Surrogate-model predictions

estimated r²SCAN+rVV10 predicts that the BaO(110)/Cd(0001) interface (remark: this method failed a lab check: a work of adhesion's change between two substrates) has an ideal work of separation of 0.88 J m-2.
estimated r²SCAN+rVV10 predicts that the tetragonal CuAu(101)/orthorhombic YSi(010) interface has an ideal work of separation of 2.69 J m-2.
estimated r²SCAN+rVV10 predicts that the Pb-terminated PbTiO₃(100)/K(110) interface (remark: this method failed a lab check: a work of adhesion's change between two substrates) has an ideal work of separation of 0.53 J m-2.
estimated r²SCAN+rVV10 predicts that the tetragonal CdZnTe₂(100) [zincblende (110)]/cubic RuTe₂(100) interface has an ideal work of separation of 0.67 J m-2.
estimated r²SCAN+rVV10 gives the orthorhombic TlI(010)/monoclinic TiS₃(001) interface an ideal work of separation of 0.31 J m-2.
estimated r²SCAN+rVV10 gives the cubic Li(100)/cubic CoAl(100) interface an ideal work of separation of 2.86 J m-2.
estimated r²SCAN+rVV10 gives I4/mmm ZrH2(112) on P-43m Cu3TaTe4(110) (remark: this method failed a lab check: work of separation) an ideal work of separation of 1.17 J m-2.
estimated r²SCAN+rVV10 predicts that P63/mmc Be(0001) on P-3m1 HfSe2(0001) (remark: this method failed a lab check: work of separation) has an ideal work of separation of 0.37 J m-2.